crystal  space group  functional  predicted E_gap [eV]
Ni₃Fe₂TiO₈  P2  ML-r²SCAN+U  2.02